Estimates for ideal, clean interfaces

YAg(100) [Pm-3m]/AgGaTe$_2$(110) [I-42d]
functional: surrogate r2SCAN+rVV10
remark: this method failed a lab check: work of separation
work of separation: 2.3 J/m²

MnTiO$_3$(0001) [R-3]/ZnSiO$_3$(100) [C2/c]
functional: surrogate r2SCAN+rVV10
work of separation: 1.95 J/m²

Ir$_2$Si(100) [Pnma]/NbGa$_3$(001) [I4/mmm]
functional: surrogate r2SCAN+rVV10
work of separation: 4.58 J/m²

ThRh$_3$(111) [Pm-3m]/Pt$_2$B(0001) [P6$_3$/mmc]
functional: surrogate r2SCAN+rVV10
work of separation: 3.95 J/m²

I4/m Nb5Se4(110) on P63/mmc Os(0001)
functional: surrogate r2SCAN+rVV10
work of separation: 2.46 J/m²

SrHg(111) [Pm-3m]/Sc$_2$O$_2$S(0001) [P6$_3$/mmc]
functional: surrogate r2SCAN+rVV10
remark: this method failed a lab check: work of separation
work of separation: 0.74 J/m²

YSi(111) [Cmcm]/Mg(0001) [P6$_3$/mmc]
functional: surrogate r2SCAN+rVV10
work of separation: 1.42 J/m²

Pm-3m TmTl(100) on Pm-3m VTc(111)
functional: surrogate r2SCAN+rVV10
work of separation: 3.6 J/m²

BaTiO$_3$(110) [P4mm]/CuGaSe$_2$(101) [I-42d]
functional: surrogate r2SCAN+rVV10
work of separation: 0.72 J/m²

Au(111) on WSi2(110) (molybdenum disilicide structure)
functional: surrogate r2SCAN+rVV10
remark: this method has passed no lab check, and failed one on pairs that react
work of separation: 2.6 J/m²

Pm-3n Nb3Au(111) on Fm-3m LaN(100)
functional: surrogate r2SCAN+rVV10
remark: this method failed a lab check: work of separation
work of separation: 2.71 J/m²

Fm-3m TbTe(100) on Fm-3m SnTe(110)
functional: surrogate r2SCAN+rVV10
remark: this method failed a lab check: work of separation
work of separation: 0.79 J/m²

P63/mmc Ru(10-10) on P63/mmc Re(0001)
functional: surrogate r2SCAN+rVV10
work of separation: 5.87 J/m²

NaBr(110) [Fm-3m]/MnF$_2$(100) [P4$_2$/mnm]
functional: surrogate r2SCAN+rVV10
work of separation: 0.38 J/m²

TiW(100) [Fd-3m] [bcc (100)]/Ti$_2$AlC(0001) [P6$_3$/mmc]
functional: surrogate r2SCAN+rVV10
work of separation: 3.73 J/m²

Pm-3m PdCu3(110) on F-43m GaP(110)
functional: surrogate r2SCAN+rVV10
remark: this method failed a lab check: work of separation
work of separation: 2.22 J/m²

Cu$_2$GeTe$_3$(101) [Imm2]/CaIn$_2$P$_2$(0001) [P6$_3$/mmc]
functional: surrogate r2SCAN+rVV10
remark: this method failed a lab check: work of separation
work of separation: 1.54 J/m²

Pm-3m MgAg(100) on P63/mmc Dy(0001)
functional: surrogate r2SCAN+rVV10
work of separation: 2.34 J/m²

Cu(110) [Fm-3m]/TaON(100) [P2$_1$/c]
functional: surrogate r2SCAN+rVV10
remark: this method failed a lab check: work of separation
work of separation: 1.29 J/m²

F-43m NbRuSb(110) on I-43m Li3NbO4(110)
functional: surrogate r2SCAN+rVV10
work of separation: 0.91 J/m²

F-43m CuBr(110) on I41/a SrAu2O4(110)
functional: surrogate r2SCAN+rVV10
work of separation: 0.92 J/m²

Os(10-11) [P6$_3$/mmc]/K$_2$SiF$_6$(111) [Fm-3m]
functional: surrogate r2SCAN+rVV10
remark: this method failed a lab check: work of separation
work of separation: 0.38 J/m²

P4/mmm NbIr(110) on I4/mmm HfH2(101)
functional: surrogate r2SCAN+rVV10
work of separation: 3.7 J/m²

Mo$_2$GaC(0001) [P6$_3$/mmc]/PrScO$_3$(100) [Pnma]
functional: surrogate r2SCAN+rVV10
remark: this method failed a lab check: work of separation
work of separation: 2.24 J/m²